- Zr5V2WC8 [Immm], (123) surface: ML-RPBE DFT-RPBE COOH adsorption energy -0.77 eV
- Ba2CdSiAg2Te2Se7(010) [Cm, #8]: an ML model of the study of adsorption in HSE06 (starting from r2SCAN+rVV10's structures) energy of sulfur adsorption with the Heyd–Scuseria–Ernzerhof (HSE06) functional 0.03 eV
- Pt3As2 [Cmcm], (130) surface: an ML model of the study of adsorption in HSE06 (starting from r2SCAN's structures) ΔE_ads(CO) at the HSE06 level -1.13 eV
- ZnPaNbO6(010) [Pbcn, #60]: an ML model of the study of adsorption in HSE06 (starting from r2SCAN's structures) energy of oxygen adsorption with the Heyd–Scuseria–Ernzerhof (HSE06) functional 3.48 eV
- Rh2CoGa(101) [P4/mmm, #123]: ML-r2SCAN meta-GGA O adsorption energy (r2SCAN) 0.09 eV
- Pd2Cu2Au [C2/m], (001) surface: an ML model of the study of adsorption in HSE06+D4 (starting from r2SCAN's structures) ΔE_ads(OH) at the HSE06-D4 level 0.61 eV
- Dy10S19(001) [P4_2/n, #86]: an ML model of the study of adsorption in HSE06+D4 (starting from r2SCAN+rVV10's structures) S adsorption energy (HSE06+D4) 0.15 eV
- Ti3MnB4(011) [Pmmm, #47]: ML-RPBE DFT (RPBE) adsorption energy for N* -2.13 eV
- CeY4N5(001) [I4/m, #87]: ML-RPBE DFT (RPBE) adsorption energy for O* -0.50 eV
- Nb6C5 [C2/m], (131) surface: ML-RPBE DFT (RPBE) adsorption energy for C* 1.06 eV
- ZrPt3Ge4(11-1) [Pm, #6]: ML-RPBE DFT (RPBE) adsorption energy for O* -0.60 eV
- NiPdSi2(110) [Pmc2_1, #26]: an ML model of the study of adsorption in HSE06+D4 (starting from r2SCAN's structures) F adsorption energy (HSE06+D4) -1.54 eV
- TiV2ZnC2 [P63/mmc], (0001) surface: ML-RPBE DFT (RPBE) adsorption energy for S* -3.24 eV
- SnCd7Te8(10-17) [R3m, #160]: ML-r2SCAN meta-GGA N adsorption energy (r2SCAN) 1.98 eV
- PtLa2(111) [Fm-3m, #225]: an ML model of the study of adsorption in HSE06 (starting from r2SCAN's structures) ΔE_ads(CO) at the HSE06 level -2.09 eV
- Mn2AlSi6B5(014) [Pmmm, #47]: ML-RPBE DFT (RPBE) adsorption energy for H* -0.48 eV
- Na4Bi2O5(111) [P4/mmm, #123]: an ML model of the study of adsorption in HSE06+D4 (starting from r2SCAN's structures) Cl adsorption energy (HSE06+D4) -0.44 eV
- Ta4SiN2(221) [Cmcm, #63]: ML-r2SCAN meta-GGA H adsorption energy (r2SCAN) -1.03 eV
- LaCoN2 [I-42d], (100) surface: ML-BEEF-vdW, on RPBE's structures ΔE_ads of O* (DFT, BEEF-vdW) -0.59 eV
- Mo2TiB2(112) [Immm, #71]: ML-BEEF-vdW, on RPBE's structures ΔE_CO* (BEEF-vdW) -1.98 eV
- Sc12NbZn6Fe9 [P4/nmm], (100) surface: ML-r2SCAN meta-GGA H adsorption energy (r2SCAN) -1.05 eV
- Ce2Pd5Zn5(001) [Pmmm, #47]: ML-RPBE DFT (RPBE) adsorption energy for S* -2.54 eV
- TaMoN2(11-20) [P3m1, #156]: an ML model of the study of adsorption in HSE06 (starting from r2SCAN's structures) energy of sulfur adsorption with the Heyd–Scuseria–Ernzerhof (HSE06) functional -2.66 eV
- Zr4AgC2(10-12) [P6_3/mmc, #194]: ML-r2SCAN meta-GGA *H2O adsorption energy ΔE from r2SCAN -1.27 eV